ML estimates for real and hypothetical materials

formula & functional & remark & valence-band edge of the first layer above that of the second layer [eV] \\
\hline
interface of strontium stannate with BiSc$_{0.25}$In$_{0.75}$O$_{3}$ on PrScO$_{3}$(001) & an ML model of a dielectric-dependent hybrid+SOC & this method failed a lab check & -1.47 \\
LaAl0.75Sc0.25O3/Ba0.5Sr0.5Hf0.25Ti0.75O3 on BaSnO3(001) & an ML model of a dielectric-dependent hybrid+SOC & this method failed a lab check & -0.11 \\
interface of β-In$_{0.25}$Ga$_{1.75}$O$_{3}$ with β-Al$_{0.75}$Ga$_{1.25}$O$_{3}$ on β-AlGaO$_{3}$(010) & an ML model of a dielectric-dependent hybrid+SOC & this method failed a lab check & 0.00 \\
interface of β-Al$_{1.25}$In$_{0.5}$Ga$_{0.25}$O$_{3}$ with β-Al$_{1.5}$In$_{0.5}$O$_{3}$ on β-Ga$_{2}$O$_{3}$(010) & an ML model of a dielectric-dependent hybrid+SOC & this method failed a lab check & 0.08 \\
interface of lanthanum scandate with lead titanate on LaAl$_{0.25}$Sc$_{0.75}$O$_{3}$(001) & an ML model of a dielectric-dependent hybrid+SOC & this method failed a lab check & -1.13 \\
interface of β-Al$_{0.25}$Ga$_{1.75}$O$_{3}$ with β-Ga$_{2}$O$_{3}$ on β-Al$_{0.5}$In$_{0.25}$Ga$_{1.25}$O$_{3}$(001) & an ML model of a dielectric-dependent hybrid+SOC & this method failed a lab check & 0.00 \\
interface of Ba$_{0.5}$Sr$_{0.5}$HfO$_{3}$ with PbHf$_{0.75}$Ti$_{0.25}$O$_{3}$ on KNbO$_{3}$(001) & an ML model of a dielectric-dependent hybrid+SOC & this method failed a lab check & -1.27 \\
Ba0.5Pb0.5Hf0.5Sn0.5O3/Ba0.5Ca0.5TiO3 on Ca0.5Pb0.5Zr0.5Sn0.5O3(001) & an ML model of a dielectric-dependent hybrid+SOC & this method failed a lab check & -0.03 \\
Sr0.5Pb0.5SnO3/SrTiO3 on Ba0.5Pb0.5TiO3(001) & an ML model of a dielectric-dependent hybrid+SOC & this method failed a lab check & 0.23 \\
PbZr0.25Sn0.75O3/BiAl0.25Sc0.75O3 on BiGaO3(001) & an ML model of a dielectric-dependent hybrid+SOC & this method failed a lab check & -0.23 \\
La0.5Y0.5Al0.25In0.75O3/LaScO3 on SrTiO3(001) & an ML model of a dielectric-dependent hybrid+SOC & this method failed a lab check & 0.12 \\
interface of β-Al$_{0.25}$In$_{0.25}$Ga$_{1.5}$O$_{3}$ with β-ScLuO$_{3}$ on β-Al$_{0.5}$In$_{0.25}$Ga$_{1.25}$O$_{3}$(010) & an ML model of a dielectric-dependent hybrid+SOC & this method failed a lab check & -0.46 \\